# Approximate values from a learned model (not simulated directly)

## CdBeS$_{2}$ in R3m, rhombohedral
ML-r2SCAN+rVV10 results
bulk modulus: 76 GPa

## FeTaS$_{2}$ in Fm$\bar{3}$m, cubic
ML-DFT-PBEsol results
bulk modulus: 137 GPa

## Ba$_{3}$CuScZrO$_{7}$ in P4/nmm, tetragonal
ML-DFT-r2SCAN results
bulk modulus: 113 GPa

## Ba3In4O12 in Im-3m
ML-DFT-r2SCAN results
bulk modulus: 119 GPa

## Ni$_{2}$AsS$_{2}$ in P6$_{3}$/mmc, hexagonal
ML-r2SCAN+rVV10 results
bulk modulus: 63 GPa

## TiMg2Pt in Fm-3m
ML-DFT-r2SCAN results
bulk modulus: 107 GPa

## ScTe in P4/nmm
ML-DFT-r2SCAN results
bulk modulus: 57 GPa

## Gd2OsAu in P4/mmm
ML-DFT-r2SCAN results
bulk modulus: 101 GPa

## KNb$_{6}$S$_{8}$ in P$\bar{6}$, hexagonal
ML-DFT-PBEsol results
bulk modulus: 111 GPa

## Mg$_{6}$In$_{5}$Ga in C2/m, monoclinic
ML-DFT-r2SCAN results
bulk modulus: 48 GPa

## Pd$_{6}$PtZn$_{2}$ in P4$_{2}$/mnm, tetragonal
ML-DFT-r2SCAN results
bulk modulus: 183 GPa

## Tb$_{2}$Ni$_{3}$Zn$_{5}$ in Ibam, orthorhombic
ML-DFT-r2SCAN results
bulk modulus: 105 GPa